Rough figures, taken from calculations and perturbed at random

1. alpha-Al2O3, Zn_Al–F_O pair: approximate HSE06 hybrid DFT binding energy (positive if they attract) (F_O(+1) + Zn_Al(-1) → F_O–Zn_Al(0)) 0.75 eV
2. cubic diamond (C), O_C–N_C pair: approximate HSE06 hybrid DFT binding energy (positive if they attract) (Fermi level at mid-gap) 3.57 eV
3. alpha-quartz SiO2 (space group P3_221), Zr_Si–Zr_Si pair: approximate HSE06 hybrid DFT binding energy (positive if they attract) (Zr_Si(-1) + Zr_Si(0) → Zr_Si–Zr_Si(-1)) -0.14 eV
4. wurtzite AlN, Zn_Al–Be_Al pair: approximate HSE06 hybrid DFT binding energy (positive if they attract) (Be_Al(-1) + Zn_Al(-1) → Be_Al–Zn_Al(-2)) -0.23 eV
5. polar orthorhombic HfO2 (space group Pca2_1), Va_O–Va_Hf pair: approximate HSE06 hybrid DFT (remark: the host may rearrange around v_Hf–v_O(+1); the host may rearrange around v_Hf(-1); v_Hf can rearrange into a lower defect) binding energy (positive if they attract) (v_Hf(-1) + v_O(+2) → v_Hf–v_O(+1)) 1.68 eV
6. hexagonal La2O3 (space group P-3m1), Ge_La–Ge_La pair: approximate HSE06 hybrid DFT binding energy (positive if they attract) (Fermi level at mid-gap) -0.13 eV
7. monoclinic HfZrO4 (space group Pc), W_Hf–Sc_Hf pair, an ordered alloy: approximate HSE06 hybrid DFT binding energy (positive if they attract) (between neutral defects) 3.04 eV
8. diamond cubic Si (space group Fd-3m), Ni_i–Ge_Si pair: approximate HSE06 hybrid DFT (remark: Ge_Si–Ni_i(0) is lower with its parts further apart) binding energy (positive if they attract) (Ge_Si(0) + Ni_i(0) → Ge_Si–Ni_i(0)) 0.41 eV
9. wurtzite GaN (space group P6_3mc), Va_Ga–Sc_Ga pair: approximate HSE06 hybrid DFT (remark: Sc_Ga–v_Ga can rearrange into a lower defect) binding energy (positive if they attract) (Sc_Ga(0) + v_Ga(0) → Sc_Ga–v_Ga(0)) 0.07 eV
10. zinc-blende GaAs (space group F-43m), Ga on As's site next to Se on As's site: approximate HSE06 hybrid DFT binding energy (positive if they attract) (Ga_As(-1) + Se_As(+1) → Ga_As–Se_As(0)) 0.56 eV
11. monoclinic InGaZnO4 (space group P2/m), Va_In–Li_Zn pair, an ordered alloy: approximate HSE06 hybrid DFT (remark: Li_Zn–v_In(0) can rearrange into a lower defect; the host may rearrange around Li_Zn–v_In(0); Li_Zn–v_In can rearrange into a lower defect; the host may rearrange around v_In(0)) binding energy (positive if they attract) (Li_Zn(0) + v_In(0) → Li_Zn–v_In(0)) 1.09 eV
12. 4H-SiC, S_C–B_Si pair: approximate HSE06 hybrid DFT binding energy (positive if they attract) (between neutral defects) 3.84 eV